Estimates for ideal, clean interfaces

According to ML-estimated r2SCAN+rVV10, a monoclinic Y$_2$SiO$_5$(10$\bar{1}$)/wurtzite CuI(10$\bar{1}$0) stack has a work of separation W$_{sep}$ of 0.5 J/m2.

At the ML-estimated r2SCAN+rVV10 level, P63/mmc Tl(0001) on R-3m CdCl2(0001) (remark: this method failed a lab check: work of separation) shows a work of separation W$_{sep}$ of 0.3 J/m2.

According to ML-estimated r2SCAN+rVV10, an orthorhombic PtSi(100)/hexagonal Ru$_2$B$_3$(10$\bar{1}$2) stack has a work of separation W$_{sep}$ of 3.4 J/m2.

At the ML-estimated r2SCAN+rVV10 level, a fergusonite GdNbO$_4$(010)/orthorhombic TlF(100) stack shows a work of separation W$_{sep}$ of 0.4 J/m2.

According to ML-estimated r2SCAN+rVV10, Pnnm NiSb2(010) on C2/m Pt3Si(110) has a work of separation W$_{sep}$ of 2 J/m2.

At the ML-estimated r2SCAN+rVV10 level, Fm-3m Ag(100) on Pm-3m CsAu(110) (remark: this method failed a lab check: work of separation) shows a work of separation W$_{sep}$ of 1 J/m2.

At the ML-estimated r2SCAN+rVV10 level, P63/mmc ZrNi3(0001) on P63/mmc Mg(10-10) shows a work of separation W$_{sep}$ of 2.7 J/m2.

According to ML-estimated r2SCAN+rVV10, an orthorhombic YF$_3$(010)/rhombohedral RbIO$_3$(11$\bar{2}$0) stack has a work of separation W$_{sep}$ of 0.7 J/m2.

According to ML-estimated r2SCAN+rVV10, Fm-3m Co2MnGe(111) on Fm-3m Na2O(111) (remark: this method failed a lab check: work of separation) has a work of separation W$_{sep}$ of 1.9 J/m2.

At the ML-estimated r2SCAN+rVV10 level, a cubic Nb$_3$Pt(111)/monoclinic TaSe$_3$(10$\bar{1}$) stack shows a work of separation W$_{sep}$ of 2.4 J/m2.

At the ML-estimated r2SCAN+rVV10 level, a cubic LaPt$_2$(110)/pyroxene-type BiGaO$_3$(001) stack (remark: this method failed a lab check: work of separation) shows a work of separation W$_{sep}$ of 1.9 J/m2.

At the ML-estimated r2SCAN+rVV10 level, an orthorhombic Si$_2$CN$_4$(100)/cubic K$_2$SnCl$_6$(100) stack shows a work of separation W$_{sep}$ of 0.4 J/m2.